At the ML-DFT (r2SCAN) level, Zn3Cu2La (Imma) shows a plasma energy of 4.6 eV.